crystal  symmetry  functional  result
C12F14BiBr5N2  P21  ML-r²SCAN+rVV10 shifted to the HSE06 gap  refractive index at 589 nm 1.7
BaCo3Br8 (barium cobalt bromide)  R-3m  ML-r²SCAN+U+rVV10 shifted to the HSE06 gap  onset of direct absorption at 1 per μm 3.8 eV
Cd3InP3 (cadmium indium phosphide)  Pnma  ML-r²SCAN+rVV10  longitudinal sound speed 4.1 km/s
Fr2VBr2Cl4  I4/mmm  ML-r²SCAN+U+rVV10  hole mass (in the ab plane) 2.9 m_e
Y3Ni13O2 (yttrium nickel oxide)  P6/mmm  ML-r2SCAN meta-GGA  rms Fermi velocity 2.5 ×10⁵ m/s
Tl6Cr4GaF20 (thallium chromium gallium fluoride)  Cmcm  ML-r²SCAN+U  elastic constant (C13) 35 GPa
Na2Te(110) (Fm-3m)/BeSiN2(010) (Pna21) junction  -  ML-r²SCAN+rVV10 with HSE06 band edges  conduction offset (film less substrate) -2.5 eV
GdZnSi (gadolinium zinc silicide)  P4/nmm  ML-r2SCAN meta-GGA  interband ε2 (1 eV) 17